Learned estimates of DFT results for possibly hypothetical materials.

* Bi2YBO6 [P-3m1]: ML-GGA-PBEsol shear modulus 38 GPa
* Hf4H6F4O7 [P-1]: ML-HSE predicted band gap 4.5 eV
* AlZr3O [Cmcm], (001)-oriented surface: an ML model of the study of adsorption in HSE06 (starting from r²SCAN's structures) adsorption energy of O by HSE06 -3.3 eV
* Mg2MnInAg2Hg2S8 [I-4m2], (001) surface: ML-r²SCAN surface energy 0.4 J/m2
* Sr3As4(110) (Fdd2)/RuP2(101) (Pnnm) interface: ML-r²SCAN+rVV10 (remark: this method failed a lab check) work of separation 1.4 J/m²
* BaHCl(001) (P4/nmm)/BeTe(110) (F-43m): ML-r²SCAN+rVV10 with HSE06 band edges valence offset (film less substrate) -1.2 eV
* tetragonal As2O5: ML-r²SCAN electronic permittivity by r2SCAN 3.4
* Al0.75Ga0.25N–GaAs heterointerface on a (10−10) Al0.1875Ga0.8125N substrate: ML-HSE06 + spin-orbit coupling (remark: this method failed a lab check) hole barrier from the first layer into the second -1.4 eV